Rough figures, taken from calculations and perturbed at random

formula & symmetry & system & method & remark & result \\
\hline
ferroelectric orthorhombic HfO2 & - & strontium substituting for hafnium next to tantalum at a hafnium site & approximate HSE06 & - & binding energy of the -2 complex 0.57 eV \\
diamond cubic Si & - & Ge atom occupying a Si site paired with Zn substituting for Si & approximate HSE06 & - & binding energy (positive if they attract) (between neutral defects) 0 eV \\
cubic GaAs & - & one Zn atom in place of a host Ga atom with Sn substituting for Ga as its nearest neighbour & approximate HSE06 & - & binding energy of the complex formed via Sn_Ga(+1) + Zn_Ga(-1) → Sn_Ga–Zn_Ga(0) 0.34 eV \\
HfZrO4 & Pc & N_O-Sr_Hf pair, an ordered alloy & approximate HSE06 & - & association energy for N_O(+1) + Sr_Hf(-2) → N_O–Sr_Hf(-1) 0.57 eV \\
wurtzite GaN & - & B_Ga-Fe_Ga complex & approximate HSE06 & - & binding energy evaluated at mid-gap 0.25 eV \\
C & Fd-3m & As_C-N_C pair & approximate HSE06 & - & binding energy (positive if they attract) (between neutral defects) 2.32 eV \\
4H-SiC & P63mc & complex of a single O atom replacing C and the O_i defect at nearest-neighbour separation & approximate HSE06 & - & energy lowering upon pairing, O_C(+2) + O_i(0) → O_C–O_i(+2) 1.07 eV \\
β-Ga2O3 & C2/m & single Li atom replacing Ga as a nearest neighbour of a vacancy on the O sublattice & approximate HSE06 & - & binding energy with the Fermi level at the conduction band's bottom 0.48 eV \\
wurtzite ZnO & - & Na at a site normally held by Zn as a nearest neighbour of Na occupying one Zn site & approximate HSE06 & a level of Na_Zn may be missing & binding energy for Na_Zn(-1) + Na_Zn(-1) + h⁺ → Na_Zn–Na_Zn(-1) 0.35 eV \\
A-La2O3 & - & Al in place of one La atom paired with substitutional Ge on the La sublattice & approximate HSE06 & - & fixed-charge binding energy (q = -3) 0.96 eV \\
rutile SnO2 & P42/mnm & Zn_Sn-Zn_Sn pair & approximate HSE06 & the host may rearrange around Zn_Sn–Zn_Sn(+2) & pair binding energy at total charge +2 1.1 eV \\
wurtzite AlN & P63mc & Ga-on-Al substitution next to Zn at a site normally held by Al & approximate HSE06 & - & association energy for Ga_Al(0) + Zn_Al(+1) → Ga_Al–Zn_Al(+1) -0.51 eV \\
alpha-quartz GeO2 & - & first-neighbour pair formed by P substituting for Ge and a single P atom replacing Ge & approximate HSE06 & the host may rearrange around P_Ge–P_Ge(0) & binding energy (positive if they attract) (between neutral defects) 1.07 eV \\
beta-Si3N4 & P63/m & Al_Si-Al_Si pair & approximate HSE06 & - & binding energy (positive if they attract) (between neutral defects) -0.4 eV \\
bulk 2H-WSe2 & - & substitutional Cl on the Se sublattice paired with the W vacancy & approximate HSE06 & - & binding energy (positive if they attract) (Fermi level at the conduction band's bottom) 2.06 eV \\
molybdenite (MoS2) & P63/mmc & N_S-O_S pair & approximate HSE06 & - & fixed-charge binding energy for N_S(-1) + O_S(0) → N_S–O_S(-1) -0.26 eV \\
monoclinic ZrO2 & - & complex of a single Ta atom replacing Zr and C substituting for O at nearest-neighbour separation & approximate HSE06 & - & fixed-charge binding energy for C_O(-2) + Ta_Zr(+1) → C_O–Ta_Zr(-1) 1.05 eV \\
germanium & - & vacancy of Ge next to interstitial Li & approximate HSE06 & the atom fills the vacancy & pair binding energy for a Fermi level at the conduction band's bottom 1.61 eV \\
bixbyite In2O3 & Ia-3 & substitutional tin on the indium sublattice beside a F_O substitution & approximate HSE06 & - & binding energy, neutral complex from neutral partners -0.56 eV \\
hafnon, HfSiO4 & - & Si-on-Hf substitution adjacent to the F_O substitutional defect & approximate HSE06 & - & binding energy (attraction positive) for F_O(+1) + Si_Hf(+1) → F_O–Si_Hf(+2) 1.07 eV \\
α-Al2O3 & - & one Mg atom in place of a host Al atom and Cu at an interstitial site on neighbouring sites & approximate HSE06 & Mg_Al–Cu_i can rearrange into a lower defect & energy released by the reaction Mg_Al(-1) + Cu_i(+1) → Mg_Al–Cu_i(0) 0.41 eV \\
tetragonal SrTiO3 & - & Sc substituting for Ti next to Mg on the Ti sublattice & approximate HSE06 & sensitive to the host's soft mode; the perfect host can distort, which the reference lacks; Mg_Ti–Sc_Ti(-1) has rearranged away from the named sites; the host may rearrange around Mg_Ti–Sc_Ti(-1); the host may rearrange around Mg_Ti(0) & pair binding energy at total charge -1 0.06 eV \\
α-quartz SiO2 & - & complex of carbon in place of one silicon atom and an oxygen vacancy & approximate HSE06 & some electrons of C_Si–v_O(-3) may be the host's own; C_Si–v_O(-3) may not be converged; some electrons of C_Si(-2) may be the host's own; the host may rearrange around C_Si(-2) & pair binding energy at total charge -3 1.8 eV \\
cubic BN & - & C on N's site next to C on N's site & approximate HSE06 & - & binding energy of the complex formed via C_N(-1) + C_N(0) → C_N–C_N(-1) 0.88 eV \\